Surrogate-model predictions

With ML-estimated r2SCAN+rVV10, we obtain for rock-salt NdS(100) on a β-PbF2(110) substrate (remark: this method failed a lab check: work of separation) a work of separation of 1.16 J/m².